Estimates, from a fitted model

For each compound: ML-estimated linear thermal expansion coefficient [10⁻⁶ K⁻¹]; ML-estimated thermal conductivity k [W/(m K)]; ML-estimated Debye temperature [K]; ML-estimated bulk modulus K [GPa]; ML-estimated volume per atom [Å³]
NaZn2InSe4 is 10.5 2.1 211 42 26
SrNd₃Mg₃V₃O₁₆ is 8.7 2.6 463 110 12.9
Pd₀.₂Ir₀.₈ is 7.2 110 381 310 14.2
KNa₆Sb₄ is 34.7 0.8 198 20 31
platinum(II) iodide is 22.5 2.5 120 22 32
Li2CaGd2Ru2O8 is 11.4 2.5 403 120 11.8
K0.83Yb1.72Se1.5S0.5 is 19.8 1.7 218 45 27
Cd2C5N6 is 11.7 3.1 217 23 16.5
Fe₂O₁₂Se₃ is 11.2 4.1 367 47 13.6
GeC is 3.4 536 741 200 11.9
Ti₃SnNbB is 8.5 11 436 150 15.9
Ta0.99As0.01F0.94 is 9.2 7.4 250 120 14.6
Bi₆W₂O₁₅ is 8.4 1.2 274 70 14.3
platinum difluoride is 8.9 9 224 110 13.6
Rh₂Se₃ is 10.3 4.0 302 120 17.8
KDyO2 is 13.2 5.1 395 90 16.1
tetragonal SiPtS₄ [I4₁/amd, no. 141] is 12.2 15 266 43 20
Na3VO4 is 23.7 2.6 427 47 13.6
Zr₆NiRh₂ is 11.3 8 195 110 19.3
Y3BS6 is 10.7 1.7 330 77 21